Learned estimates of DFT results for known or invented materials.

ML-DFT (r2SCAN) gives Zr4AlSiC2 in Pm an estimated band gap of 0.00 eV. ML-r²SCAN with HSE06 band edges gives the interface between Nb and SiGe(100) (remark: this method failed a lab check) an electron Schottky barrier of 0.54 eV. ML-DFT (r2SCAN) predicts that the Sc-Fe-Al compound Sc₃Fe₈Al in R3m, no. 160 has a plasma frequency of 2.73 eV. ML-r²SCAN+U predicts that a neutral Ni monovacancy (V_Ni) in silver nickel tantalum oxide AgNi₇Ta₁₆O₄₈ in P1̄, no. 2 (Ni-rich growth conditions) has an E_form of 3.94 eV. ML-DFT (r2SCAN) predicts that a-In₀.₅₂Si₀.₄₈O₁.₄₉N₀.₁₇ (remark: a learned potential made the glass) has a formation energy per atom (ΔE_f) of -2.32 eV/atom. ML-DFT (r2SCAN) gives the interface between PdBi₂ and AlP(001) an interfacial energy of 0.89 J m⁻². an ML model of a dielectric-dependent hybrid + SOC predicts that the SrZrO₃/KTaO₃ heterojunction on YScO₃(001) (remark: this method failed a lab check) has a conduction band offset (KTaO₃ relative to SrZrO₃) of -1.85 eV. ML-r²SCAN+rVV10 with HSE06 band edges gives Ge(100) with an InGa₃N₄(010) [wurtzite (11-20)] overlayer a valence band offset (InGa₃N₄ relative to Ge) of -1.83 eV.